# Learned estimates of DFT results for possibly hypothetical materials

ML-r2SCAN predicts that HfZr₅Fe₄ in P4/mmm, #123 has a width of hyperbolic range of 0.000 eV.
ML-r2SCAN+rVV10 predicts that Ti₆Sb₃Ge₂Se in P2/m, #10 has a width of hyperbolic range of 0.000 eV.
ML-r2SCAN gives Sc₄MoAg₃ in P4/mmm, #123 a width of hyperbolic range of 0.000 eV.
ML-r2SCAN predicts that V₂RhNi₉ in P3̄, #147 has a width of hyperbolic range of 0.000 eV.
ML-r2SCAN predicts that SrGa₃Bi₃ in Cmcm, #63 has a width of hyperbolic range of 0.000 eV.
ML-r2SCAN predicts that CoAgAs in P4/mmm, #123 has a width of hyperbolic range of 0.000 eV.
ML-r2SCAN gives Ba₅Ga₅Si in P6̄m2, #187 a width of hyperbolic range of 0.000 eV.
ML-r2SCAN predicts that Hf₅Al₄Zn₂Sn₂Ru₄ in P4mm, #99 has a width of hyperbolic range of 0.000 eV.
ML-r2SCAN+rVV10 gives GeSn₃O₄ in Cmmm, #65 a width of hyperbolic range of 0.044 eV.
ML-r2SCAN predicts that Au₈Ag in Immm, #71 has a width of hyperbolic range of 0.000 eV.
ML-r2SCAN gives RhPt₃Ni in Cmcm, #63 a width of hyperbolic range of 0.000 eV.
ML-r2SCAN predicts that ScNbRh₄ in R3m, #160 has a width of hyperbolic range of 0.000 eV.
ML-r2SCAN predicts that Au₅Ir₂Pt₅ in C2/m, #12 has a width of hyperbolic range of 0.000 eV.
ML-r2SCAN gives YPdAg in Pnma, #62 a width of hyperbolic range of 0.000 eV.
ML-r2SCAN gives ZrNiAu in Pnma, #62 a width of hyperbolic range of 0.000 eV.
ML-r2SCAN predicts that LaPtGe₂ in Cmcm, #63 has a width of hyperbolic range of 0.000 eV.
ML-r2SCAN gives Ca3MgGa in Cmcm a width of hyperbolic range of 0.000 eV.
ML-r2SCAN predicts that Ni₄Mg₂Zn₃ in C2/m, #12 has a width of hyperbolic range of 0.000 eV.
ML-r2SCAN gives Sc2CuSi3 in Pmm2 a width of hyperbolic range of 0.000 eV.
ML-r2SCAN gives La₂Ir₄InGe₃ in P4̄m2, #115 a width of hyperbolic range of 0.000 eV.
ML-r2SCAN predicts that Mo₂Cu in P4/nmm, #129 has a width of hyperbolic range of 0.000 eV.
ML-r2SCAN predicts that Ag₅Al₇ in Amm2, #38 has a width of hyperbolic range of 0.000 eV.
ML-r2SCAN gives Mg₃Pt₂Al in R3̄m, #166 a width of hyperbolic range of 0.000 eV.
ML-r2SCAN predicts that ZrAlV₂SbPd₉ in C2/m, #12 has a width of hyperbolic range of 0.000 eV.